Surrogate-model predictions

crystal; symmetry; system; theory; remark; result
monoclinic HfO2; -; niobium replacing a hafnium atom paired with a Co_i interstitial; surrogate HSE06; shallow levels aren't counted; ε(-2/-3) referenced to the valence band edge 5.69 eV
4H-SiC; P63mc; fluorine atom occupying a silicon site paired with germanium substituting for silicon; ML-predicted HSE06; shallow levels aren't counted; ε(+3/+2) above the valence band maximum 0.33 eV
bixbyite Y2O3; -; Sc on Y's site next to Sr on Y's site; ML-estimated HSE06; shallow levels aren't counted; (+1/0) level measured from the valence band maximum 0.57 eV
α-quartz SiO2; -; interstitial K atom adjacent to a vacant Si site; surrogate HSE06; shallow levels aren't counted; (0/-1) level measured from the valence band maximum 3.03 eV